Estimates from a network trained on simulations for materials that may not exist (not simulated directly).

MnPd4Zn5 in P4/mmm, (001) facet; ML-RPBE; N adsorption energy (RPBE) 0.58 eV
Al2GeS in I-42d; ML-HSE06, on the structure from HSEsol; ion-clamped dielectric constant from the HSE06 hybrid functional 8.7
P2/c ScNbO4 (010)/Ia-3 Lu2O3 (110) interface; ML-r2SCAN+rVV10 (remark: this method failed a lab check); work of separation 2.23 J/m^2
FeSeTe3 in P-1; ML-r2SCAN+rVV10; hole effective mass mh* 1.04 m₀